Estimates, from a fitted model

Each compound, then its ML-estimated static dielectric constant
O12Sc5Y3 (Ia-3d) | 15.8
Sr2LaNbO6 | 32.7
Br5I2K3 | 6.5
Sr0.4Ca1.6MgWO6 | 17.5
KFe(CO3)2 | 8.2
GaO7PrSn2 | 15.6
Cd2Si | 22.8
Ce2CoFeO6 | 24.6